Surrogate-model predictions

crystal  symmetry  system  theory  result
rhombohedral perovskite LaAlO3  -  Be substitutional on La neighboring a Hf substitutional on La  ML-HSE06  pairing energy (energy cost of separating the pair) for (Be_La-Hf_La) (q = -3) formed from Be_La (q = -3) + Hf_La (q = 0) 0.41 eV
bixbyite Y2O3  -  Sb substitutional on Y neighboring a vacancy on the O sublattice  surrogate HSE06  pairing energy (energy cost of separating the pair) for (Sb_Y-V_O) (q = -3) formed from Sb_Y (q = -2) + V_O (q = -1) 2 eV
rutile SnO2  -  Ge substitutional on Sn neighboring a Mg substitutional on Sn  estimated HSE06  pairing energy (energy cost of separating the pair) for (Ge_Sn-Mg_Sn) (q = -1) formed from Ge_Sn (q = 0) + Mg_Sn (q = -1) 0.38 eV
AlN  -  As substitutional on N neighboring an As substitutional on N  surrogate HSE06  pairing energy (energy cost of separating the pair) for neutral pair from neutral constituents 0.03 eV
AlAs  -  In substitutional on Al neighboring a Sc substitutional on Al  surrogate HSE06  pairing energy (energy cost of separating the pair) for (In_Al-Sc_Al) (q = 0) formed from In_Al (q = 0) + Sc_Al (q = 0) 0 eV
BN  F-43m  Ag on B's site next to C on N's site  ML-estimated HSE06  pairing energy (energy cost of separating the pair) for neutral pair from neutral constituents 1.92 eV
beta-Si3N4  -  antisite Si on the N sublattice neighboring a Be interstitial defect  ML-HSE06  pairing energy (energy cost of separating the pair) for Fermi energy at mid-gap 2.16 eV
C  Fd-3m  Mg on C's site next to interstitial N  ML-predicted HSE06  pairing energy (energy cost of separating the pair) for (Mg_C-N_i) (q = +2) formed from Mg_C (q = +1) + N_i (q = +1) 3.76 eV
Ge  -  substitutional Mo dopant neighboring the vacancy  ML-HSE06  pairing energy (energy cost of separating the pair) for (Mo_Ge-V_Ge) (q = 0) formed from Mo_Ge (q = +1) + V_Ge (q = -1) 2.06 eV
HfSiO4  I41/amd  Be on Hf's site next to interstitial Hf  estimated HSE06  pairing energy (energy cost of separating the pair) for (Be_Hf-Hf_i) (q = -2) formed from Be_Hf (q = -2) + Hf_i (q = 0) 1.98 eV
wurtzite GaN  P63mc  C on N's site next to W on Ga's site  ML-predicted HSE06  pairing energy (energy cost of separating the pair) for Fermi energy at the valence band edge 1.2 eV
cuprite Cu2O  -  Sb substitutional on Cu neighboring a Sc substitutional on Cu  ML-estimated HSE06  pairing energy (energy cost of separating the pair) for Fermi energy at the conduction band edge 0.38 eV
GaAs  -  In substitutional on Ga neighboring a P substitutional on As  ML-estimated HSE06  pairing energy (energy cost of separating the pair) for Fermi energy at the conduction band edge 0.07 eV
Si  -  Li interstitial defect neighboring a Si self-interstitial  estimated HSE06  pairing energy (energy cost of separating the pair) for (Li_i-Si_i) (q = 0) formed from Li_i (q = +1) + Si_i (q = -1) 1.16 eV
cubic Sc2O3  -  Mo substitutional on Sc neighboring a Re substitutional on Sc  ML-estimated HSE06  pairing energy (energy cost of separating the pair) for (Mo_Sc-Re_Sc) (q = +5) formed from Mo_Sc (q = +3) + Re_Sc (q = +2) -1.41 eV
wurtzite ZnO  P63mc  Al on Zn's site next to interstitial Fe  estimated HSE06  pairing energy (energy cost of separating the pair) for (Al_Zn-Fe_i) (q = +2) formed from Al_Zn (q = +1) + Fe_i (q = +1) -0.64 eV
InP  -  N substitutional on P neighboring a vacancy on the P sublattice  estimated HSE06  pairing energy (energy cost of separating the pair) for Fermi energy at the conduction band edge 0.16 eV
monoclinic HfO2  P21/c  C on Hf's site next to Re on Hf's site  estimated HSE06  pairing energy (energy cost of separating the pair) for neutral pair from neutral constituents 0.65 eV
tetragonal SrTiO3  I4/mcm, #140  C substitutional on Ti neighboring a Ge substitutional on Sr  ML-predicted HSE06  pairing energy (energy cost of separating the pair) for (C_Ti-Ge_Sr) (q = +2) formed from C_Ti (q = 0) + Ge_Sr (q = +2) 0.61 eV
2H-WSe2  -  La substitutional on W neighboring a Sn substitutional on W  ML-estimated HSE06  pairing energy (energy cost of separating the pair) for neutral pair from neutral constituents 0.65 eV
α-Al2O3  R-3c, #167  S substitutional on O neighboring a Na interstitial defect  ML-HSE06  pairing energy (energy cost of separating the pair) for Fermi energy at the conduction band edge 0.66 eV
molybdenite (MoS2)  P63/mmc, #194  Ti substitutional on Mo neighboring a Ti substitutional on Mo  surrogate HSE06  pairing energy (energy cost of separating the pair) for (Ti_Mo-Ti_Mo) (q = -3) formed from Ti_Mo (q = -2) + Ti_Mo (q = -1) -0.69 eV
bixbyite In2O3  Ia-3  vacancy of In next to interstitial vanadium (V, which isn't a vacancy)  estimated HSE06  pairing energy (energy cost of separating the pair) for Fermi energy at the conduction band edge 4.27 eV
zincblende SiC  -  antisite C on the Si sublattice neighboring a Sb substitutional on Si  ML-predicted HSE06  pairing energy (energy cost of separating the pair) for neutral pair from neutral constituents 0.15 eV
zincblende Si0.5Ge0.5  -  In substitutional on Si neighboring an O interstitial defect, ordered alloy  estimated HSE06  pairing energy (energy cost of separating the pair) for neutral pair from neutral constituents -0.06 eV
cubic CaF2  Fm-3m, #225  Sc substitutional on Ca neighboring a H interstitial defect  estimated HSE06  pairing energy (energy cost of separating the pair) for (Sc_Ca-H_i) (q = 0) formed from Sc_Ca (q = +1) + H_i (q = -1) 1.45 eV
monoclinic ordered Hf0.5Zr0.5O2  Pc, #7  Be substitutional on Hf neighboring a Ge substitutional on Hf, ordered alloy  ML-predicted HSE06  pairing energy (energy cost of separating the pair) for (Be_Hf-Ge_Hf) (q = +1) formed from Be_Hf (q = +1) + Ge_Hf (q = 0) 0.83 eV
β-Ga2O3  C2/m  Hf on Ga's site next to interstitial vanadium (V, which isn't a vacancy)  estimated HSE06  pairing energy (energy cost of separating the pair) for Fermi energy at mid-gap -0.84 eV
zinc-blende GaP  F-43m  Te on P's site next to interstitial Ni  ML-predicted HSE06  pairing energy (energy cost of separating the pair) for neutral pair from neutral constituents 0.06 eV
monoclinic ZrO2  -  F substitutional on O neighboring an In substitutional on Zr  ML-HSE06  pairing energy (energy cost of separating the pair) for Fermi energy at the conduction band edge 0.75 eV
monoclinic InGaZnO4  P2/m, #10  Mg substitutional on Zn neighboring a Mn substitutional on In, ordered alloy  surrogate HSE06  pairing energy (energy cost of separating the pair) for (Mg_Zn-Mn_In) (q = +2) formed from Mg_Zn (q = 0) + Mn_In (q = +2) 0.01 eV
hexagonal La2O3  P-3m1, #164  C substitutional on O neighboring a Sr substitutional on La  ML-HSE06  pairing energy (energy cost of separating the pair) for (C_O-Sr_La) (q = +3) formed from C_O (q = +4) + Sr_La (q = -1) 0.87 eV